Calculated results with some random noise added

* ferroelectric orthorhombic HfO2, C_O center: approximate HSE06 transition level above valence band (+1/-1) 2.93 eV